Neural-network predictions for materials that may not exist (not first-principles results).

Y3TlTiS7 (P6_3) was studied in ML-DFT (r2SCAN), where its largest gap in the phonon spectrum equals 21 cm-1. Within ML-DFT (r2SCAN), Pd3CrSe4 (P-43m) is found to have a largest gap in the phonon spectrum of 78 cm-1. Within ML-r²SCAN+U, CuWO4 (Cmmm) is found to have a largest gap in the phonon spectrum of 11 cm-1. ThZrAlGaO2 (R-3m) was studied in ML-DFT (r2SCAN), where its largest gap in the phonon spectrum equals 38 cm-1. Al4Ga2FeMoN8 (Pnma) was studied in ML-DFT (r2SCAN), where its largest gap in the phonon spectrum equals 16 cm-1. Within ML-DFT (r2SCAN), Na2MgH4 (I4/mmm) is found to have a largest gap in the phonon spectrum of 239 cm-1. SrMgTe2 (R-3m) was studied in ML-r²SCAN+rVV10, where its largest gap in the phonon spectrum equals 7 cm-1. Li5Hf2 (R-3m) was studied in ML-DFT (r2SCAN), where its largest gap in the phonon spectrum equals 29 cm-1. Within ML-r²SCAN+U, ZnCoGeO4 (P4_122) is found to have a largest gap in the phonon spectrum of 12 cm-1. Within ML-DFT (r2SCAN), CeCu2In (Fm-3m) is found to have a largest gap in the phonon spectrum of 2 cm-1. RaFeP2O7 (P-1) was studied in ML-r²SCAN+U, where its largest gap in the phonon spectrum equals 184 cm-1. C8H6CuN8 (C2/c) was studied in ML-DFT (r2SCAN), where its largest gap in the phonon spectrum equals 1167 cm-1. Within ML-DFT (r2SCAN), CaFe2Ge2O8 (P-3) is found to have a largest gap in the phonon spectrum of 202 cm-1. Within ML-r²SCAN+rVV10, CuBNiF (Cc) is found to have a largest gap in the phonon spectrum of 136 cm-1. Within ML-DFT (r2SCAN), Na4ZrH12PbO12 (Ima2) is found to have a largest gap in the phonon spectrum of 2024 cm-1. Within ML-r²SCAN+U, Be4NiO5 (C2/m) is found to have a largest gap in the phonon spectrum of 0 cm-1.